Surrogate-model predictions

1. monoclinic HfO2 (space group P21/c), Br on O's site next to Ta on Hf's site: ML-DFT-HSE06 binding energy (energy released on pairing) for neutral defects 0.96 eV